Machine-learning estimates, not calculations

estimated r2SCAN+rVV10 run on film of LiZn (100) on Co2MnSn (100) finished: ideal work of separation = 3.63 J/m²
estimated r2SCAN+rVV10 run on film of HgIn (01-12) on rhombohedral Al2O3 (01-12) (remark: this method failed a lab check: work of separation) finished: ideal work of separation = 0.56 J/m²